Output of a DFT surrogate (not first-principles results)

ML-r2SCAN meta-GGA predicts that Sr15Th3ScZn5 [R-3] has a predicted energy gap of 0.0 eV.

ML-r2SCAN meta-GGA predicts that Ti2Ni2Zn [P4/m] has a predicted energy gap of 0.0 eV.

ML-r2SCAN meta-GGA predicts that AgZnGaSe3 [Cc] has a predicted energy gap of 0.9 eV.

ML-r²SCAN+rVV10 gives NaAgSc2Te4 [R3m] a predicted energy gap of 0.5 eV.

ML-r2SCAN meta-GGA gives Sc3Ni2Ru [P4/mmm] a predicted energy gap of 0.0 eV.

ML-r²SCAN+rVV10 predicts that BeMnSe2 [I-42d] has a predicted energy gap of 2.4 eV.

ML-r2SCAN meta-GGA predicts that Rb3TaH8 [C2/c] has a predicted energy gap of 3.1 eV.

ML-r²SCAN+U predicts that NiMoO3 [Pm] has a predicted energy gap of 0.9 eV.

ML-r2SCAN meta-GGA gives Zr2Ta2Co3 [P-3] a predicted energy gap of 0.0 eV.

ML-r²SCAN+rVV10 gives As2S3 [R-3m] a predicted energy gap of 0.8 eV.

ML-r2SCAN meta-GGA predicts that TiZnGa [Pnma] has a predicted energy gap of 0.0 eV.

ML-r2SCAN meta-GGA gives Ca2Ni3Zn2 [C2/m] a predicted energy gap of 0.0 eV.